Estimated by a model fitted to DFT

1. 2H-molybdenum disulfide, defect pair of Mo-site Nb and Mo-site Sr: ML-estimated HSE06 (remark: shallow levels aren't counted) transition level above valence band (-1/-2) 0.81 eV
2. diamond cubic Si in Fd-3m, interstitial Cr next to interstitial Ni: ML-HSE06 (remark: shallow levels aren't counted) transition level above valence band (+1/0) 1.06 eV
3. low quartz (silica), defect pair of Si-site Ga and a C interstitial defect: ML-HSE06 (remark: shallow levels aren't counted) transition level above valence band (0/-1) 4.79 eV
4. zinc-blende gallium arsenide in F4̄3m, No. 216, defect pair of Ga-site Hf and Ga-site Li: estimated HSE06 (remark: shallow levels aren't counted) transition level above valence band (0/-1) 0.03 eV
5. beta-silicon nitride, defect pair of N-site Te and a Mn interstitial defect: ML-predicted HSE06 (remark: shallow levels aren't counted) transition level above valence band (+2/+1) 2.4 eV
6. C-type yttrium oxide, defect pair of Y-site Be and Y-site Ga: ML-estimated HSE06 (remark: shallow levels aren't counted) transition level above valence band (0/-1) 1.44 eV
7. monoclinic zirconia in P2₁/c, No. 14, defect pair of Zr-site Ga and a Li interstitial defect: surrogate HSE06 (remark: shallow levels aren't counted) transition level above valence band (+1/0) 0.57 eV
8. 4H-silicon carbide, defect pair of C-site Al and C-site Ru: ML-HSE06 (remark: shallow levels aren't counted) transition level above valence band (+2/+1) 1.26 eV
9. 2H-WS2 in P63/mmc, P on S's site next to Se on S's site: ML-estimated HSE06 (remark: shallow levels aren't counted) transition level above valence band (0/-1) 0.13 eV
10. zircon (ZrSiO₄), defect pair of Zr-site Hf and Zr-site Sn: ML-predicted HSE06 (remark: shallow levels aren't counted) transition level above valence band (+1/0) 0.18 eV
11. orthorhombic hafnium oxide in Pca2₁, No. 29, defect pair of O-site As and Hf-site Zr: surrogate HSE06 (remark: shallow levels aren't counted) transition level above valence band (+3/+1) 2.12 eV
12. wurtzite gallium nitride in P6₃mc, No. 186, defect pair of Ga-site Be and a vanadium interstitial defect: ML-HSE06 (remark: shallow levels aren't counted) transition level above valence band (+1/0) 2.61 eV